Estimates, from a fitted model

# ML-estimated volume per atom [Å³]; ML-estimated melting point [K]
Hf$_{2}$Tm$_{4}$Se$_{3}$O$_{7}$, 15.6, 2267
Ca$_{2}$SrBaSb$_{2}$O, 29, 1686
As3 Co1 Tm2, 19.0, 1702
C$_{3}$Al$_{2}$NiN, 10.6, 1636
K2CaH2C4Sb4O, 22, 767
orthorhombic BiCl$_{3}$O$_{3}$Sr$_{3}$ (Pnma), 22, 1327
hexagonal Ba$_{4}$H$_{6}$O (P6$_{3}$mc), 19.2, 1149
Cu$_{3}$MgCs$_{7}$Br$_{15}$, 37, 715